Rough figures, taken from calculations and perturbed at random.

Q: What is the approximate r2SCAN metastable (0/+) donor level above the valence band for S on N's site next to interstitial F in wurtzite GaN (P63mc)? A: -0.76 eV.
The metastable (2-/-) double acceptor level above the valence band obtained with approximate HSE06 for a pair made of Si-site Sc and the H interstitial (Sc$_{\mathrm{Si}}$–H$_{\mathrm{i}}$) in 4H-carborundum (#186) is 1.87 eV.
The table lists the approximate r2SCAN metastable (+/2+) double donor level above the valence band for a pair made of Zn-site Na and O-site S (Na$_{\mathrm{Zn}}$–S$_{\mathrm{O}}$) in wurtzite zinc monoxide as -0.46 eV.
The predicted metastable (3+/4+) transition level above the valence band for F on C's site next to N on C's site in 4H-SiC (P63mc) (remark: F_C–N_C(+4) may not be converged), using approximate HSE06, is about 0.93 eV.
Q: What is the approximate HSE06 metastable (+/2+) double donor level above the valence band for a pair made of O-site F and the H interstitial (F$_{\mathrm{O}}$–H$_{\mathrm{i}}$) in cubic scandium sesquioxide? A: 5.28 eV.
Approximate r2SCAN metastable (2-/-) double acceptor level above the valence band for a pair made of an O vacancy and an O vacancy (V$_{\mathrm{O}}$–V$_{\mathrm{O}}$) in hafnium(IV) silicate (HfSiO$_4$) (#141): 5.2 eV.
The approximate r2SCAN result for the metastable (+/2+) double donor level above the valence band of a pair made of Ge-site As and O-site F (As$_{\mathrm{Ge}}$–F$_{\mathrm{O}}$) in rutile germanium(IV) oxide (#136) is 1.8 eV.
As for a pair made of Hf-site Mg and Hf-site Mg (Mg$_{\mathrm{Hf}}$–Mg$_{\mathrm{Hf}}$) in hafnium zirconate (HfZrO$_4$) (#7, an ordered alloy) (remark: the host may rearrange around Mg_Hf–Mg_Hf(-2)), the metastable (2-/-) double acceptor level above the valence band with approximate r2SCAN comes out at about 0.4 eV.
[approximate r2SCAN] The metastable (+/2+) double donor level above the valence band for a pair made of substitutional Bi and the Cl interstitial (Bi$_{\mathrm{Si}}$–Cl$_{\mathrm{i}}$) in diamond cubic elemental silicon (remark: Bi_Si–Cl_i(+2) is lower with its parts further apart) is -0.34 eV.
In this work, the metastable (0/+) donor level above the valence band for a pair made of the H interstitial and the H interstitial (H$_{\mathrm{i}}$–H$_{\mathrm{i}}$) in monoclinic zirconium(IV) oxide at the approximate HSE06 level is about 1.85 eV.
The approximate HSE06 value of the metastable (-/0) acceptor level above the valence band for a vacancy of O next to a vacancy of Sc in cubic Sc2O3 (Ia-3) is about 0.56 eV.
According to approximate r2SCAN, the metastable (4+/5+) transition level above the valence band for a pair made of O-site C and O-site N (C$_{\mathrm{O}}$–N$_{\mathrm{O}}$) in ferroelectric orthorhombic hafnium(IV) oxide (remark: C_O–N_O(+5) may not be converged) equals about 1.58 eV.
Going by approximate r2SCAN, the metastable (2+/3+) triple donor level above the valence band for a pair made of an O vacancy and the H interstitial (V$_{\mathrm{O}}$–H$_{\mathrm{i}}$) in indium gallium zinc oxide (InGaZnO$_4$) (#10, an ordered alloy) (remark: v_O–H_i(+3) may not be converged) should be 1.76 eV.
The approximate HSE06 data give the metastable (+/2+) double donor level above the valence band for a pair made of O-site N and the H interstitial (N$_{\mathrm{O}}$–H$_{\mathrm{i}}$) in rhombohedral perovskite lanthanum aluminium oxide (remark: the host may rearrange around N_O–H_i(+2)) as about 1.45 eV.
The predicted metastable (2-/-) double acceptor level above the valence band for a pair made of Hf-site Sn and the N interstitial (Sn$_{\mathrm{Hf}}$–N$_{\mathrm{i}}$) in monoclinic hafnium(IV) oxide (#14), using approximate r2SCAN, is 3.10 eV.
For a pair made of O-site N and O-site N (N$_{\mathrm{O}}$–N$_{\mathrm{O}}$) in theta-aluminum(III) oxide, the metastable (-/0) acceptor level above the valence band expected from approximate HSE06 is 4.6 eV.
The predicted metastable (2-/-) double acceptor level above the valence band for a pair made of Hf-site Lu and Hf-site Y (Lu$_{\mathrm{Hf}}$–Y$_{\mathrm{Hf}}$) in m-hafnium(IV) oxide, using approximate HSE06, is about 0.45 eV.
We report the approximate PBE0 metastable (2-/-) double acceptor level above the valence band for a pair made of La-site Zr and an O vacancy (Zr$_{\mathrm{La}}$–V$_{\mathrm{O}}$) in hexagonal lanthanum sesquioxide as about 5.65 eV.
